Within ML-r²SCAN with HSE06 band edges, a Si substitutional on Al in AlN (aluminum nitride) in P6₃mc (remark: further charges may be stable) is found to have a (+1/0) defect level above the top of the valence band of 5.37 eV. Within ML-r²SCAN with HSE06 band edges, Se on O's site in MgO in Fm-3m (remark: further charges may be stable) is found to have a (+1/0) defect level above the top of the valence band of 1.22 eV. Within ML-DD-RSH-CAM, a C vacancy in Al₄C₂TeS in I4̄ (remark: further charges may be stable) is found to have a (+1/0) defect level above the top of the valence band of 1.41 eV. Within ML-r²SCAN with HSE06 band edges, a S antisite on the Cu site in ZrZnCu₂S₄ in I4̄2m (remark: further charges may be stable) is found to have a (+1/0) defect level above the top of the valence band of 0.51 eV. Within ML-r²SCAN with HSE06 band edges, a Hf substitutional on Y in Y₂O₃ (yttrium oxide) in Pccn (remark: further charges may be stable) is found to have a (+1/0) defect level above the top of the valence band of 4.73 eV. Within ML-r²SCAN with HSE06 band edges, interstitial S in C10H10N6 in P-1 (remark: further charges may be stable) is found to have a (+1/0) defect level above the top of the valence band of 0.63 eV. A Br interstitial in ZnAgSeBr in Pmma was studied in ML-HSE06 (remark: further charges may be stable), where its (+1/0) defect level above the top of the valence band equals 0.67 eV. Within ML-r²SCAN with HSE06 band edges, an O vacancy in ErRbO₂ in R3̄m (remark: further charges may be stable; 4f levels left out) is found to have a (+1/0) defect level above the top of the valence band of 4.26 eV. Within ML-HSE06, a Co substitutional on Sr in Sr₇ZrB₆O₁₈ in P6̄m2 (remark: further charges may be stable) is found to have a (+1/0) defect level above the top of the valence band of 1.09 eV. Within ML-HSE06, F on Se's site in InSe in C2/m (remark: further charges may be stable) is found to have a (+1/0) defect level above the top of the valence band of 1.37 eV. An Ir substitutional on Mg in CdMgGe₂As₄ in I4̄ was studied in ML-r²SCAN+rVV10 with HSE06 band edges (remark: further charges may be stable), where its (+1/0) defect level above the top of the valence band equals 0.49 eV. Within ML-DD-RSH-CAM, interstitial H in ordered Hg₀.₇₅Zn₀.₂₅S in P4̄3m (remark: further charges may be stable) is found to have a (+1/0) defect level above the top of the valence band of 1.30 eV. Within ML-HSE06, interstitial H in Cd₂HgTe₃ in Cmc2₁ (remark: further charges may be stable) is found to have a (+1/0) defect level above the top of the valence band of 1.05 eV. Within ML-HSE06, Te vacancy in MgCu2SiSn2Te2 in C2 (remark: further charges may be stable) is found to have a (+1/0) defect level above the top of the valence band of 0.18 eV. An Au substitutional on Ga in GaLu₅S₉ in P1̄ was studied in ML-r²SCAN with HSE06 band edges (remark: further charges may be stable), where its (+1/0) defect level above the top of the valence band equals 0.73 eV. Within ML-HSE06, a Cl substitutional on O in CaSr₂O₃ in P3̄m1 (remark: further charges may be stable) is found to have a (+1/0) defect level above the top of the valence band of 4.90 eV. A Ca antisite on the Cu site in CuCaP in P6₃/mmc was studied in ML-r²SCAN with HSE06 band edges (remark: further charges may be stable), where its (+1/0) defect level above the top of the valence band equals 0.39 eV. A Ti substitutional on O in orthorhombic antiperovskite Ba₃SiO was studied in ML-HSE06 (remark: further charges may be stable), where its (+1/0) defect level above the top of the valence band equals 0.21 eV. A vanadium substitutional on Ge in GeSi₂O₆ in C2/c was studied in ML-r²SCAN with HSE06 band edges (remark: further charges may be stable), where its (+1/0) defect level above the top of the valence band equals 2.78 eV. Within ML-r²SCAN with HSE06 band edges, a Pr substitutional on Cd in CdAl₆Ge₇P₄SeS in P2₁/c (remark: further charges may be stable; 4f levels left out) is found to have a (+1/0) defect level above the top of the valence band of 1.16 eV. Within ML-r²SCAN with HSE06 band edges, a Ce substitutional on Sr in CuSr₂O₂Br in R3̄m (remark: further charges may be stable) is found to have a (+1/0) defect level above the top of the valence band of 3.49 eV. Within ML-HSE06, Sb on Se's site in Ba2P2Se6 in P21/c (remark: further charges may be stable) is found to have a (+1/0) defect level above the top of the valence band of 0.97 eV. Nd on Hg's site in AgHg2AlS4 in I-42m was studied in ML-HSE06 (remark: further charges may be stable; 4f levels left out), where its (+1/0) defect level above the top of the valence band equals 1.56 eV. A N substitutional on O in wurtzite nickel oxide was studied in ML-DD-RSH-CAM (remark: further charges may be stable), where its (+1/0) defect level above the top of the valence band equals 1.20 eV. A Co substitutional on Mg in ordered MgSe₀.₂S₀.₈ in I4/mmm was studied in ML-r²SCAN with HSE06 band edges (remark: further charges may be stable), where its (+1/0) defect level above the top of the valence band equals 0.59 eV. Within ML-r²SCAN with HSE06 band edges, a Fe antisite on the Mg site in FeMg₂SbN₄ in Pmn2₁ (remark: further charges may be stable) is found to have a (+1/0) defect level above the top of the valence band of 2.11 eV. Bi on P's site in CsCrP2S7 in C2 was studied in ML-HSE06 (remark: further charges may be stable), where its (+1/0) defect level above the top of the valence band equals 0.62 eV. A Ti substitutional on Sc in Sc₂Te₃ (scandium(III) telluride) in C2/m was studied in ML-r²SCAN with HSE06 band edges (remark: further charges may be stable), where its (+1/0) defect level above the top of the valence band equals 0.20 eV. Within ML-HSE06, a Tc interstitial in Tc₆Cu₄Sr₇O₂₁ in C2/m (remark: further charges may be stable) is found to have a (+1/0) defect level above the top of the valence band of 1.31 eV. A P vacancy in BeSiAsP in I2₁2₁2₁ was studied in ML-HSE06 (remark: further charges may be stable), where its (+1/0) defect level above the top of the valence band equals 0.94 eV. Within ML-HSE06, a Ba substitutional on K in K₆Si₂O₇ in P2₁/c (remark: further charges may be stable) is found to have a (+1/0) defect level above the top of the valence band of 5.12 eV. Within ML-r²SCAN with HSE06 band edges, a N vacancy in GaZnON in Pmc2₁ (remark: further charges may be stable) is found to have a (+1/0) defect level above the top of the valence band of 2.52 eV.